Surrogate-model predictions

Compound	Method	Remark	Work of separation [J/m²]
cubic RuS2(100) on top of cuprite Cu2O(110)	ML-estimated r2SCAN+rVV10	-	1.12
hexagonal NiSb(10-11) on top of tetragonal Cr5B3(001)	ML-estimated r2SCAN+rVV10	-	3.81
Ag(111) on a Ti-terminated Ti3AlC2(0001) (312 MAX type) substrate	ML-estimated r2SCAN+rVV10	this method has passed no lab check, and failed one on pairs that react	3.29
TiO2(112) [I41/amd] on top of cubic KMgF3(100)	ML-estimated r2SCAN+rVV10	-	0.71
R-3m PdCoO2(0001) on P42/nmc HfO2(101)	ML-estimated r2SCAN+rVV10	this method failed a lab check: work of separation	2.27
tetragonal Sr2ZnN2(001) on top of PbFCl-type NdSF(001)	ML-estimated r2SCAN+rVV10	-	0.98
Pnnm RuSb2(010) on P-3m1 SnSe2(0001)	ML-estimated r2SCAN+rVV10	-	0.44
Re(0001) on a CaCO3(10−14) (calcite type) substrate	ML-estimated r2SCAN+rVV10	this method failed a lab check: a work of adhesion's change between two substrates	0.97